Estimated by a model fitted to DFT

F on C's site next to O on C's site in 4H-SiC (P63mc) was studied in estimated HSE06 hybrid DFT (remark: shallow levels aren't counted), where its (5+/3+) level relative to the valence band maximum equals 0.17 eV.
Within ML-estimated HSE06 hybrid DFT, vanadium in an interstitial position complexed with manganese at the hafnium position in monoclinic HfO2 is found to have an E_b ((Mn_{Hf}–vanadium_{i})^{1-} formed from Mn_{Hf}^{2-} + vanadium_{i}^{1+}, positive means attraction) of 1.58 eV.
The Sn_{Zr}–N_{O} pair in monoclinic ZrO2 (P2_1/c, monoclinic) was studied in ML-estimated HSE06 hybrid DFT (remark: shallow levels aren't counted), where its (4+/3+) level relative to the valence band maximum equals 1.24 eV.